formula	space group	method	ordinary index n_o at 589 nm (E ⊥ c)
tetragonal KRbUO4	I4mm	ML-r²SCAN shifted to the HSE06 gap+SOC	1.9
Li4AlGd3O8	R-3m	ML-r²SCAN shifted to the HSE06 gap	1.9
tetragonal MgSb2O4	P4_2/mbc	ML-r²SCAN shifted to the HSE06 gap	2.1
tetragonal CsLiSrPo2	I-4m2	ML-r²SCAN+rVV10 shifted to the HSE06 gap	2.5